These notes report only estimates from a machine-learned model of what the named methods would give, not calculations or measurements. Some random noise has been added.

The pair binding energy (> 0 is attractive) for neutral pair from neutral constituents that ML-predicted HSE06 assigns to Pt on the Ge site next to Se on the Ge site (PtGe–SeGe) in zinc blende SiGe (an ordered alloy) is 1.1 eV.
For a nearest-neighbor $\mathrm{Cd_{Ca}}$–$\mathrm{Bi_{F}}$ pair in cubic CaF$_2$, ML-predicted HSE06 gives the E$_b$ for neutral pair from neutral constituents (> 0 is attractive) as about 1.3 eV.
The short answer is that the ML-predicted r²SCAN+rVV10 interfacial work of separation (both surfaces relaxed, impurity retained by the one that binds it more strongly) for the Pd(111)-on-HfO<sub>2</sub>(210) (polar orthorhombic hafnia structure) interface carrying an amount of P equivalent to 0.94 ML (remark: this method failed a lab check: a work of adhesion's change between two substrates) is 0.9 J/m2.
Result for the CuAu(101)-on-Ni<sub>2</sub>Si(210) (Co2Si structure) interface carrying an amount of Cl equivalent to 1/2 ML (remark: this method has passed no lab check, and failed one on pairs that react), ML-predicted r²SCAN+rVV10 level, relaxed adhesion energy (work per area to split the interface, minimized over which surface keeps the impurity): 0.7 J/m2.
If you need the association energy for neutral pair from neutral constituents (> 0 is attractive) for the Li–Pd complex (Li_{Si}–Pd_{Si}) in Si, ML-predicted HSE06 gives 1.85 eV.
Applied to the Bi(0001)/Mo-terminated MoB<sub>2</sub>(0001) (rhombohedral MoB<sub>2</sub> structure) stack with 7.2e14 atoms/cm² of F between the layers (remark: not checked against measurements), ML-predicted r²SCAN gives the relaxed separation work (lower of the values for leaving the impurity on the film or on the substrate) as 0.36 J/m2.
System: the (Sb<sub>Ca</sub> + B<sub>i</sub>) complex in cubic calcium fluoride; functional: ML-predicted HSE06; binding energy of the complex (neutral pair from neutral constituents, energy released on pairing): about 1.7 eV.
Modelling Sb substituting for S paired with B in an interstitial position in molybdenite (molybdenum disulphide) (No. 194) with ML-predicted HSE06, one finds that the binding energy (positive means attraction) for neutral pair from neutral constituents is 1.14 eV.
Checked the ML-predicted HSE06 binding energy of the complex for neutral defects (positive = bound) for a complex of Ga-site Sn and As-site Br in CuAu-type In0.5Ga0.5As (an ordered alloy) and got 0.3 eV.
The ML-predicted HSE06 data give the binding energy of the added interstitial for a cluster of four Ga substituted next to a vacancy in germanium after capturing the Zr_i defect (remark: all defects neutral) as about 2.56 eV.
For reference, the ML-predicted r²SCAN+rVV10 interfacial work of separation (both surfaces relaxed, impurity retained by the one that binds it more strongly) for the Al(001)/MgB<sub>2</sub>(10-11) (aluminium diboride structure) junction incorporating F at an areal density of 11.9 nm^-2 (remark: this method has passed no lab check, and failed one on pairs that react) is about 0.99 J/m2.
Density functional theory with ML-predicted r²SCAN puts the segregation energy (energy change on moving the dopant from inside the semiconductor to its most stable interface site) for an interstitial W atom at the Ni<sub>2</sub>Ga<sub>3</sub>/Si(110) interface (remark: an idealized interface) at about -2.6 eV.
